Properties predicted by machine learning for materials that may not exist (not simulated directly)

ZrNi$_2$Sb$_2$ [#164] was studied in ML-r2SCAN, where its log moment slope with log volume equals 4.33.